Surrogate-model predictions for materials that may not exist (not simulated directly)

Calculations on Ba₃Sc₂O₅Se (P4/mmm, No. 123) (300 K) with ML-r2SCAN yield a lattice thermal conductivity of 3.59 W/(m K).
Calculations on LiNbBH₄S₂ (R3m, No. 160) with ML-r2SCAN+rVV10 shifted to the HSE06 gap yield an estimated onset above band gap of 0.240 eV.
Calculations on sodium chloride (100) [Fm-3m] on Si₃Ge(112) [P-4m2] [diamond structure (110)] with ML-r2SCAN+rVV10 with HSE06 band edges yield a conduction offset (film less substrate) of 2.44 eV.
Calculations on Mg₂Mn₅Zn₂₆Fe₅Ni₄ (I-4m2, No. 119) with ML-r2SCAN yield a log moment slope with log volume of 0.74.